(001) TeP$_{4}$O$_{4}$ surface [No. 131]; ML-r2SCAN; specific surface energy: 0.10 J/m²
CdAg$_{16}$Ni$_{7}$Ge$_{8}$O$_{32}$ [No. 82]; ML-G0W0 with spin-orbit coupling; predicted band gap: 1.41 eV
orthorhombic Sr$_{2}$SnS$_{4}$(100)/cubic InP(110); ML-r²SCAN+rVV10 with HSE06 band edges; valence band step from InP to Sr$_{2}$SnS$_{4}$: -1.44 eV
(11$\bar{1}$) Sr$_{2}$In$_{2}$O$_{5}$ surface [No. 12]; ML-r2SCAN; specific surface energy: 0.92 J/m²
a-Zn$_{0.58}$Zr$_{0.22}$Al$_{0.2}$O$_{0.76}$N$_{0.37}$; ML-r²SCAN with HSE06's shift (remark: a learned potential made the glass; this method failed a lab check); predicted optical band gap E$_{g}$ from the Tauc plot: 3.06 eV
(01$\bar{1}$2) Ga$_{2}$Al surface [No. 164]; ML-r2SCAN; work function Φ: 4.19 eV
(100) Ti$_{3}$Ge$_{2}$OF$_{13}$ surface [No. 2]; ML-RPBE; RPBE adsorption energy of H: 0.27 eV
In0.0625Ga0.9375N/ZnO on Cd0.24Zn0.76O(10−10); ML-HSE06 with spin–orbit coupling (remark: this method failed a lab check); valence band step from ZnO to In$_{0.0625}$Ga$_{0.9375}$N: 0.04 eV
(211) La$_{3}$SbS surface [No. 221]; ML-r²SCAN+rVV10; work function Φ: 2.77 eV
OsO$_{2}$/Ga$_{2}$AsP(110); ML-r²SCAN with HSE06 band edges (remark: this method failed a lab check); Φ$_{Bn}$: 0.97 eV
amorphous Mg66As28Ti6 oxide; ML-r2SCAN (remark: a learned potential made the glass); predicted bandgap with tail states: 3.48 eV
Zr$_{4}$NiZn [No. 97]; ML-r2SCAN; plasma frequency ω$_{p}$: 2.89 eV
gallium phosphide [No. 216], Fe$_{\mathrm{Ga}}$; ML-r²SCAN with HSE06 band edges (remark: further charges may be stable); (0/-) thermodynamic transition level above the valence band edge: 0.93 eV
1L-BiOI/NiSi$_{2}$(111); ML-r²SCAN+rVV10 with HSE06 band edges (remark: this method failed a lab check); Φ$_{Bn}$: -0.25 eV
MoRu/a-Al$_{2}$O$_{3}$ gate stack, with 2 O/nm² at the interface; ML-r2SCAN (remark: a learned potential made the glass); unrelaxed work of separation: 2.16 J/m²
NaHgScCl$_{6}$ [No. 163]; ML-r²SCAN+rVV10; hole eff. mass: 4.5 m_0
AlAsSb (Sb fraction 0.0625)/In$_{0.8125}$Al$_{0.0625}$Ga$_{0.125}$As heterojunction (substrate: InP(001)); ML-HSE06 with spin–orbit coupling (remark: this method failed a lab check); valence band step from In$_{0.8125}$Al$_{0.0625}$Ga$_{0.125}$As to AlAs$_{0.9375}$Sb$_{0.0625}$: -0.35 eV
(10$\bar{1}$0) Zr$_{4}$GeP$_{3}$ surface [No. 194]; ML-r2SCAN; H adsorption energy (r2SCAN): -0.48 eV
Ba$_{3}$Mo$_{3}$As$_{2}$P$_{4}$O$_{24}$ [No. 2]; ML-r2SCAN; hole eff. mass: 15.2 m_0
CdLaBi [No. 216]; ML-r²SCAN+rVV10; bulk modulus: 52 GPa
hexagonal Tm(10$\bar{1}$1) on B1 MgO(100); ML-r²SCAN+rVV10 (remark: this method failed a lab check); work of interfacial separation: 1.07 J/m²
4H-SiC–a-Si$_{0.9}$Mg$_{0.1}$O$_{1.16}$N$_{0.5}$ interface; ML-r²SCAN with hybrid band edges (remark: a learned potential made the glass; this method failed a lab check); conduction band discontinuity (barrier for electrons): 2.35 eV
Lu$_{3}$SeCl$_{7}$ [No. 156]; ML-r²SCAN+rVV10; formation energy: -2.51 eV/atom
Ge$_{5}$Si$_{11}$ [No. 1], Al$_{\mathrm{Ge}}$; ML-HSE06 (remark: further charges may be stable); (0/-) thermodynamic transition level above the valence band edge: 0.02 eV